formula, method, remark, Young's modulus [GPa]
Zr36Co39B25 metallic glass, ML-r²SCAN, a learned potential made the glass; the modulus is about 15% above a fully relaxed glass's, 140
a-Si0.49Ge0.27B0.15Sr0.09O1.573N0.175, ML-r2SCAN+rVV10, a learned potential made the glass, 62
a-Si92N8 (ρ = 2.519 g/cm³), ML-r2SCAN+rVV10, a learned potential made the glass, 129
a-As33Te44Se23, ML-r2SCAN+rVV10, a learned potential made the glass, 17.5